These calculated values have been blurred a little, so none is exact

Compound  Symmetry  Case  Theory  Remark  Result
α-quartz silicon(IV) oxide  -  Liᵢ–B_Si  approximate HSE06  -  pair binding energy for B_Si⁻ + Liᵢ⁺ ⇌ (B_Si–Liᵢ)⁰ (> 0 is attractive) 1.08 eV
gallium mononitride  -  S_N–As_N  approximate HSE06  -  pair binding energy for As_N⁰ + S_N⁺ ⇌ (As_N–S_N)⁺ (> 0 is attractive) -0.32 eV
theta-aluminum(III) oxide  -  V_Al–Ga_Al  approximate HSE06  -  pair binding energy for Ga_Al⁰ + V_Al⁰ ⇌ (Ga_Al–V_Al)⁰ (> 0 is attractive) -0.21 eV
cubic diamond (carbon)  -  Hᵢ–Ge_C  approximate HSE06  Ge_C–H_i(0) is lower with its parts further apart  donor level (+/0) above Ev 2.14 eV
aluminium nitride  -  Sc_Al–Ge_Al  approximate HSE06  -  pair binding energy for Ge_Al⁻ + Sc_Al⁰ ⇌ (Ge_Al–Sc_Al)⁻ (> 0 is attractive) -0.05 eV
zinc-blende AlAs  F-43m  O on As's site next to Si on Al's site  approximate HSE06  -  pair binding energy for O_As⁺ + Si_Al⁺ ⇌ (O_As–Si_Al)²⁺ (> 0 is attractive) -0.93 eV
4H-carborundum  -  Nᵢ–Hᵢ  approximate HSE06  N_i can rearrange into a lower defect  pair binding energy for Hᵢ⁺ + Nᵢ⁻ ⇌ (Hᵢ–Nᵢ)⁰ (> 0 is attractive) 3.74 eV
hexagonal lanthanum sesquioxide  -  Sb interstitial migration, 1- charge state  approximate HSE06  -  migration barrier within the (0 0 1) plane 0.06 eV